Estimates, from a fitted model

Table. ML-estimated lattice parameter a [angstroms].
CeCo₁₁Au (I4/mmm) = 7.56
Nb₀.₆₈Mo₀.₃₂B₂ (P6/mmm) = 3.153
SmCuAs₁.₈Sb₀.₂ (P4/nmm) = 4.075
In₃NiGaS₇ (P6₃) = 7.99
Al₂C (P6₃/mmc) = 3.277
FeTa₃O₆ (P6₃22) = 6.53
BaNb2Co3O9 (P-3c1) = 5.376
Al₂NiTe₄ (I4̄) = 7.13
Li₂Co (P6/mmm) = 4.347
GdRhNi (Fd3̄m) = 7.03
La₃Hf₂Sb₆ (I4/mmm) = 7.11
K₂TmCl₄ (I4/mmm) = 6.42
OPS (Fd-3m) = 9.78
Cr₀.₃Pd₀.₇Ni₂ (P3̄m1) = 4.383
Sm2Ru2Sb2O3 (I4/mmm) = 4.240
SrYBO₄ (I4/mmm) = 5.299